Q: What does ML-r²SCAN give for the (112) surface of Hf2Ti19Al39 (Pmmm)?
A: The work function is 4.25 eV.

Q: What does ML-r2SCAN with HSE06 band edges give for the point defect Si_Ga in orthorhombic AgGaSe2 (at the allowed chemical potentials that minimize its formation energy) (remark: further charges may be stable)?
A: The defect formation energy at mid-gap is 0.35 eV.

Q: What does ML-r2SCAN+rVV10 give for La2SnAt8 (R-3c, rhombohedral)?
A: The hole effective mass m_p* is 1.12 m₀.

Task: estimate the ML-BEEF-vdW, on RPBE's structures result for LaY2Al3Cu4Ni (1 3 0) (Cmcm, orthorhombic).
Answer: N adsorption energy (BEEF-vdW) -1.71 eV

Q: What does ML-r2SCAN+rVV10 give for a-Al–Mg–Nb–O (30.3 at.% Al, 8.6 at.% Mg, 2 at.% Nb and 59.1 at.% O) (remark: a learned potential made the glass)?
A: The formation energy E_f is -3.15 eV atom⁻¹.

Q: What does ML-HSE06 with spin–orbit coupling give for the Ga0.125In0.875As/Ga0.1875In0.8125P heterojunction on GaAs(001) (remark: this method failed a lab check)?
A: The VBO (In0.875Ga0.125As − In0.8125Ga0.1875P) is 0.66 eV.

Q: What does ML-r2SCAN+rVV10 give for LiRhPb (1 1 0) (F-43m, cubic)?
A: The work function is 3.89 eV.

Task: estimate the ML-r²SCAN result for a-Sc–Si–Al–O (14.6 at.% Sc, 13.4 at.% Si, 9.3 at.% Al and 62.7 at.% O) (remark: a learned potential made the glass).
Answer: energy of formation -3.24 eV atom⁻¹

Q: What does ML-RPBE give for ordered Ba1.5Sr0.5Pt (4 0 -1) (C2/m, monoclinic)?
A: The hydrogen adsorption energy calculated with the RPBE functional is -0.34 eV.

Q: What does ML-r²SCAN give for MgCrZn4 (F-43m, cubic)?
A: The ω_p is 3.92 eV.

Q: What does ML-r2SCAN+rVV10 with HSE06 band edges give for P63/mmc V2AlC(0001) on P-1 Mg2V2O7(001) (remark: this method failed a lab check)?
A: The E_c − E_F at the interface is 0.46 eV.

Q: What does ML-r2SCAN+rVV10 with HSE06 band edges give for the monolayer WSe2/Au(110) interface (remark: this method failed a lab check)?
A: The E_c − E_F at the interface is 0.72 eV.

Q: What does ML-r2SCAN with HSE06 band edges give for the TiPt3/Ge(110) metal-semiconductor junction (remark: this method failed a lab check)?
A: The E_c − E_F at the interface is 0.57 eV.

Task: estimate the ML-r2SCAN+U result for RbCr(SO4)2 (P-3).
Answer: ΔE_f -1.93 eV atom⁻¹

Q: What does ML-PBEsol give for YZr31O32 (Pm-3m, cubic)?
A: The bulk modulus is 215 GPa.

Task: estimate the ML-r2SCAN+rVV10 with HSE06 band edges result for a Ru5Si3(110) contact on BaMgF4(010) (remark: this method failed a lab check).
Answer: E_c − E_F at the interface 3.02 eV

Q: What does ML-r²SCAN give for Ti2CuAuSi2 (Pmc2_1, orthorhombic)?
A: The ΔE_f is -0.51 eV atom⁻¹.

Task: estimate the ML-r2SCAN+rVV10 result for Na6LiMg4AlSb2As4 (C222, orthorhombic).
Answer: estimated band gap 1.45 eV

Q: What does ML-r²SCAN give for Ti3Ni4P4 (P-43m, cubic)?
A: The estimated band gap is 0.31 eV.

Task: estimate the ML-r2SCAN+rVV10 result for a-InGeTeSe (atomic ratio In:Ge:Te:Se = 13:20:24:43) (remark: a learned potential made the glass).
Answer: formation energy E_f -0.22 eV atom⁻¹

Task: estimate the ML-r2SCAN with HSE06 band edges result for interstitial H in Pb4Zr3TiO12 (P1) (in the growth that favours it most) (remark: further charges may be stable).
Answer: defect formation energy at mid-gap 0.57 eV

Q: What does ML-r²SCAN give for ordered CdGeTe1.5Se0.5 (R3m, rhombohedral)?
A: The r2SCAN electronic dielectric constant is 15.6.

Q: What does ML-HSE06 give for melilite-type Ba2MgSi2O7?
A: The high-frequency dielectric constant ε_∞ is 2.73.

Q: What does ML-r2SCAN+rVV10 give for As2Te3P3 (P1, triclinic)?
A: The estimated band gap is 0.59 eV.